Learned estimates of DFT results for known or invented materials (not calculations):

formula	symmetry	method	hole mass (along c) [m_e]
Sr3Ti9ZnCu2TeO18	Pm	ML-r²SCAN+U	6.8
KCsIn₂Cl₈	I4̄, no. 82	ML-r²SCAN+rVV10	15.2
La₂Ta₃O₈Se₂	Pnnm, no. 58	ML-DFT-r2SCAN	6.9
NaTl2I3	Immm	ML-r²SCAN+rVV10	0.96
CaTi₂P₃W₂O₁₆	Cc, no. 9	ML-r²SCAN+U	12.8
PbRaSn₂S₆	R3, no. 146	ML-r²SCAN+rVV10	1.16
BiMn₂ScO₆	R3, no. 146	ML-r²SCAN+U	1.09
cadmium pyroniobate	Ima2, no. 46	ML-DFT-r2SCAN	3.4
ScO(SeO4)	P4/n	ML-r²SCAN+U+rVV10	6.6
GaHF₂	Pnnm, no. 58	ML-DFT-r2SCAN	1.33
LiC₃O₃	Fddd, no. 70	ML-DFT-r2SCAN	2.37
Na₂Hg(HF₂)F₄	Pnnm, no. 58	ML-DFT-r2SCAN	15.3
ordered Bi₂Se₁.₅S₁.₅	R3̄c, no. 167	ML-r²SCAN+rVV10	0.86
Ti₁₀H₁₄NiO₁₂	C2/c, no. 15	ML-r²SCAN+U+rVV10	5.3
Ba₆Co(CN₂)₂N₃	P2₁2₁2, no. 18	ML-DFT-r2SCAN	6.1
K₆OBr₄	P1, no. 1	ML-r²SCAN+rVV10	14.2
KLaTe₄	P4/nbm, no. 125	ML-r²SCAN+rVV10	7.0
Cs₆OI₄	R3̄c, no. 167	ML-r²SCAN+rVV10	22.5
Ba₈Ca₄Ti₂Mn₈Pd₂O₃₅	P1, no. 1	ML-r²SCAN+U	4.1
BaSr₂ZnNiF₁₀	P1, no. 1	ML-DFT-r2SCAN	15.1
BiLaO₃	I4/mcm, no. 140	ML-DFT-r2SCAN	1.61
Er₂CSe	P6₃/mmc, no. 194	ML-DFT-r2SCAN	0.61
SrMgCl₄	I4₁/a, no. 88	ML-r²SCAN+rVV10	6.1
CaTiO3	I4/mcm	ML-DFT-r2SCAN	1.58